ML-r2SCAN predicts that ScZr3Pt2 in C2/m has a Drude plasma energy ħΩ_p of 2.61 eV.

ML-r2SCAN gives CaTi$_2$In$_3$ in P4/mmm, tetragonal a Drude plasma energy ħΩ_p of 2.75 eV.

ML-r2SCAN predicts that Ca$_4$SiSe in C2/c, monoclinic has a Drude plasma energy ħΩ_p of 1.81 eV.

ML-r2SCAN gives Zr$_2$Nb$_4$Ge$_3$C$_3$ in C2/c, monoclinic a Drude plasma energy ħΩ_p of 3.80 eV.

ML-r2SCAN+rVV10 gives La$_3$RuTe$_2$ in I4/mmm, tetragonal a Drude plasma energy ħΩ_p of 2.91 eV.

ML-r2SCAN predicts that Sr5Cu4Ni5Ir6 in Imma has a Drude plasma energy ħΩ_p of 2.48 eV.

ML-r2SCAN gives Ti$_4$NS$_5$ in C2/m, monoclinic a Drude plasma energy ħΩ_p of 2.46 eV.

ML-r2SCAN predicts that LaCaAl$_2$ in Cmcm, orthorhombic has a Drude plasma energy ħΩ_p of 2.37 eV.

ML-r2SCAN gives Sr2Ir2O7 in Imma a Drude plasma energy ħΩ_p of 1.62 eV.

ML-r2SCAN predicts that Sc$_3$Ir$_2$Ge$_4$ in C2/m, monoclinic has a Drude plasma energy ħΩ_p of 2.88 eV.

ML-r2SCAN predicts that YAgAu2Ga2 in P-3m1 has a Drude plasma energy ħΩ_p of 5.90 eV.

ML-r2SCAN+rVV10 gives Li$_{12}$Mg$_6$Al in Immm, orthorhombic a Drude plasma energy ħΩ_p of 5.14 eV.

ML-r2SCAN gives Fe$_9$Al$_{15}$O$_{32}$ in C2/m, monoclinic a Drude plasma energy ħΩ_p of 0.54 eV.

ML-r2SCAN gives LaMn2InGe in Cmmm a Drude plasma energy ħΩ_p of 1.86 eV.

ML-r2SCAN+rVV10 gives Y$_5$TeSe$_5$ in C2/m, monoclinic a Drude plasma energy ħΩ_p of 3.61 eV.

ML-r2SCAN gives Si$_{12}$NiPt$_7$ in C222$_1$, orthorhombic a Drude plasma energy ħΩ_p of 3.33 eV.

ML-r2SCAN gives Mg$_2$Zr$_2$Al$_4$Cu$_3$Ni$_6$ in Pnma, orthorhombic a Drude plasma energy ħΩ_p of 2.90 eV.

ML-r2SCAN predicts that La2RhSi3 in P6/mmm has a Drude plasma energy ħΩ_p of 2.63 eV.

ML-r2SCAN gives Ti$_5$Rh$_6$Pt in P1, triclinic a Drude plasma energy ħΩ_p of 2.31 eV.

ML-r2SCAN predicts that Ba$_2$La$_2$Cu in P4/mmm, tetragonal has a Drude plasma energy ħΩ_p of 2.44 eV.

ML-r2SCAN predicts that Pa$_2$ReZr$_6$ in Pbam, orthorhombic has a Drude plasma energy ħΩ_p of 2.37 eV.

ML-r2SCAN predicts that La$_2$Y$_3$Hf$_9$Ir$_{12}$Pd$_{14}$ in R$\bar{3}$m, rhombohedral has a Drude plasma energy ħΩ_p of 2.81 eV.

ML-r2SCAN predicts that MnRuGa$_2$ in P4/mmm, tetragonal has a Drude plasma energy ħΩ_p of 4.26 eV.

ML-r2SCAN predicts that CaAuGaSb in Cmc21 has a Drude plasma energy ħΩ_p of 3.58 eV.

ML-r2SCAN gives Y4Zr2Nb2Ga3Ge3 in P-6m2 a Drude plasma energy ħΩ_p of 2.14 eV.

ML-r2SCAN gives TaGaC in I4/mmm, tetragonal a Drude plasma energy ħΩ_p of 5.07 eV.

ML-r2SCAN+rVV10 predicts that Ba$_9$Sr$_6$Ga$_5$NO$_4$ in C2/m, monoclinic has a Drude plasma energy ħΩ_p of 1.50 eV.

ML-r2SCAN predicts that Zr$_2$Zn$_3$Ni in R$\bar{3}$, rhombohedral has a Drude plasma energy ħΩ_p of 2.85 eV.

ML-r2SCAN+rVV10 predicts that Ba$_6$P$_3$O in Cmc2$_1$, orthorhombic has a Drude plasma energy ħΩ_p of 0.92 eV.

ML-r2SCAN gives La2Cu2Zn in Cmmm a Drude plasma energy ħΩ_p of 4.06 eV.

ML-r2SCAN predicts that Er$_2$IrB$_6$ in Pbam, orthorhombic has a Drude plasma energy ħΩ_p of 2.52 eV.

ML-r2SCAN predicts that V4Ta3Al2 in C2/m has a Drude plasma energy ħΩ_p of 2.33 eV.